Rough figures, taken from calculations and perturbed at random

According to approximate HSE06, the complex formed by a substitutional scandium impurity at the hafnium site and a substitutional strontium impurity at the hafnium site in polar orthorhombic HfO₂ (#29) (remark: the host may rearrange around Sc_Hf–Sr_Hf(+1); the host may rearrange around Sr_Hf(+1)) has a complex binding energy (isolated defects minus complex) for Sc_Hf⁰ + Sr_Hf⁺ → (Sc_Hf-Sr_Hf)⁺ of 1 eV.